Predictions of a model fitted to DFT for possibly hypothetical materials (not simulated directly):

Q: What does ML-r2SCAN+rVV10 give for amorphous Al74B19N7 oxide (remark: a learned potential made the glass)?
A: The gravimetric density is 3.04 g/cm3.